Here, Cs24Ge136 has an ML-estimated linear thermal expansion coefficient of 15.8 10⁻⁶ K⁻¹.
In La<sub>2</sub>Si<sub>2</sub>P<sub>4</sub>O<sub>17</sub>, ML-estimated linear thermal expansion coefficient is 4.9 10⁻⁶/K.
Cd<sub>2</sub>Ge is described by an ML-estimated CTE of 19 10⁻⁶/K.